Q: What does ML-r²SCAN give for intermetallic BaRh2In (Fm-3m)?
A: The ωp is 3.96 eV.

Task: estimate the ML-r2SCAN+rVV10 result for bismuth iridium bromide (BiIrBr6) (C2).
Answer: effective hole mass 2.16 m_e

Q: What does ML-r²SCAN give for BaPF5 (P21/c)?
A: The predicted Eg is 5.72 eV.

Task: estimate the ML-r²SCAN result for ScH2 on a GaSb(110) substrate.
Answer: interface energy 0.65 J m-2

Task: estimate the ML-HSE06 result for CsClO4 (P4/nbm).
Answer: high-frequency dielectric constant ε∞ 2.20

Q: What does ML-r²SCAN give for lithium zirconium gallium oxide (Li3Zr8GaO12) (P21/m)?
A: The predicted Eg is 0.00 eV.

Q: What does ML-r2SCAN+rVV10 give for barium titanium niobium nitride (Ba5Ti4NbN10) (P4/n)?
A: The modulus of rigidity is 44.8 GPa.

Q: What does ML-r2SCAN+rVV10 give for Y2GeTe4 (C2/m)?
A: The electron band mass is 0.35 m_e.